Estimates for ideal, clean interfaces

1. cubic Ir(111) with a tetragonal Mo2N(001) overlayer: surrogate r2SCAN+rVV10 separation work 4.39 J/m²
2. hexagonal SrP(10-10) with an orthorhombic CoB(210) overlayer: surrogate r2SCAN+rVV10 (remark: this method failed a lab check: work of separation) separation work 2.12 J/m²
3. Sr(001) coating on polar orthorhombic hafnia-structured ZrO2(210): surrogate r2SCAN+rVV10 (remark: this method failed a lab check: a work of adhesion's change between two substrates) ideal work of separation (W_sep) 1.33 J/m²
4. P63/mmc Sm(0001) on I4/mmm La2O2Te(101): surrogate r2SCAN+rVV10 (remark: this method failed a lab check: work of separation) separation work 1.08 J/m²
5. tetragonal RuO2(100) with an orthorhombic TaNi3(010) overlayer: surrogate r2SCAN+rVV10 separation work 4.05 J/m²
6. cubic InP(110) with an orthorhombic ScGe(010) overlayer: surrogate r2SCAN+rVV10 (remark: this method failed a lab check: work of separation) separation work 1.46 J/m²
7. Fm-3m SrSe(100) on P21/c As2S3(010): surrogate r2SCAN+rVV10 separation work 0.37 J/m²
8. P63/mmc RhTe(10-10) on Pnma CsPbBr3(010): surrogate r2SCAN+rVV10 (remark: this method failed a lab check: work of separation) separation work 0.28 J/m²
9. tetragonal BaWO4(001) with a cubic BaSnO3(100) overlayer: surrogate r2SCAN+rVV10 separation work 1.14 J/m²
10. cubic Cu3VS4(110) with a cubic Nb3Au(110) overlayer: surrogate r2SCAN+rVV10 (remark: this method failed a lab check: work of separation) separation work 2.88 J/m²
11. cubic ScAl3(111) with a cubic PrB6(111) overlayer: surrogate r2SCAN+rVV10 separation work 2.88 J/m²
12. orthorhombic NiSi(001) with a hexagonal Hf(10-10) overlayer: surrogate r2SCAN+rVV10 separation work 5.53 J/m²
13. cubic YPt3(100) with a rhombohedral Ni3Se2(10-11) overlayer: surrogate r2SCAN+rVV10 separation work 2.33 J/m²
14. tetragonal HgCdTe2(001) [zincblende (100)] with an orthorhombic VB(010) overlayer: surrogate r2SCAN+rVV10 (remark: this method failed a lab check: work of separation) separation work 2.26 J/m²
15. Pbcn V2C(010) on I4/mmm Li2CN2(101): surrogate r2SCAN+rVV10 (remark: this method failed a lab check: work of separation) separation work 1.48 J/m²
16. P6/mmm VB2(10-12) on P42/mnm FeGa3(101): surrogate r2SCAN+rVV10 (remark: this method failed a lab check: work of separation) separation work 4.28 J/m²